These calculated values have been blurred a little, so none is exact.

Approximate r2SCAN+rVV10 with HSE06 band edges predicts the valence-band offset (film minus the substrate) for the rhombohedral CuInO2(11-20)/half-Heusler NdPdBi(110) heterojunction (remark: 4f levels left out) to be about -1.77 eV.
Checked the approximate HSE06 hybrid DFT binding energy Eb (positive = bound) for Fermi level at the conduction band minimum for carbon replacing silicon adjacent to tin replacing germanium in zinc blende Si0.5Ge0.5 (F-43m, atomically ordered alloy) (remark: C_Si–Sn_Ge(0) can rearrange into a lower defect; C_Si(0) can rearrange into a lower defect; Sn_Ge(0) can rearrange into a lower defect) and got about 0.2 eV.
At the approximate r2SCAN+rVV10 with HSE06 band edges level, the valence-band offset (bottom layer minus the top layer) for 1L-PtSTe/1L-PtSe2 (remark: this method failed a lab check: barrier for holes) is -0.7 eV.
Approximate r2SCAN meta-GGA puts the migration barrier in the (0 0 1) plane for interstitial iron (Fe_i) diffusion in wurtzite aluminium nitride (P63mc, +2 charge state) (remark: At the highest saddle the closed shell isn't the lowest electronic state; If the spin changes on the way, to 4 unpaired electrons, the barrier in r2SCAN could be as low as 1.30 eV; In HSE06 the form with 4 unpaired electrons is 0.10 eV lower, and its own barrier is 1.11 eV; If the spin changes on the way, to 2 unpaired electrons, the barrier in r2SCAN in the smaller cell could be as low as 1.97 eV) at 3.6 eV.
When silicon replacing scandium adjacent to zirconium replacing scandium in cubic scandium sesquioxide (Ia-3) is treated with approximate HSE06 hybrid DFT, the binding energy Eb (positive = bound) for neutral defects is about 0.55 eV.
In approximate r2SCAN+rVV10 with HSE06 band edges, the valence-band offset (bottom layer minus the top layer) associated with 1L-LaOCl/1L-MoS2 (remark: this method failed a lab check: barrier for holes) is 2.12 eV.
Evaluating the E(solute at interface) − E(solute in bulk In0.5Al0.5As) for an interfacial Cd impurity occupying the Al, Ga or In site in the In0.5Al0.5As-on-In0.5Ga0.5As(001) heterostructure (1.44×10¹⁴/cm²) with approximate HSE06 hybrid DFT gives about -0.08 eV.
